# Neural-network predictions for materials that may not exist (not simulated directly)

ErZn12/GaSb(001) stack by ML-r2SCAN meta-GGA -> specific interfacial energy 0.67 J m⁻²
AgMg(110) on Si3N4(10−10) (α-silicon nitride structure) by ML-r²SCAN+rVV10 with HSE06 band edges -> Schottky barrier Φn 3.67 eV